Estimates from a network trained on simulations for possibly hypothetical materials.

ML-r2SCAN meta-GGA gives MgBiO(PO4) in P-1 (at 300 K) a phonon thermal diffusivity D$_{ph}$ of 1.84 mm²/s.
ML-r²SCAN+U predicts that GaO$_{9}$V$_{3}$ in #15 (at 300 K) has a phonon thermal diffusivity D$_{ph}$ of 0.96 mm²/s.
ML-r2SCAN meta-GGA gives Mg$_{4}$Se$_{3}$Te in #31 (at 300 K) a phonon thermal diffusivity D$_{ph}$ of 7.3 mm²/s.
ML-r2SCAN meta-GGA predicts that Ca$_{8}$Eu$_{2}$O$_{17}$Rh$_{2}$S in #167 (at 300 K) has a phonon thermal diffusivity D$_{ph}$ of 0.89 mm²/s.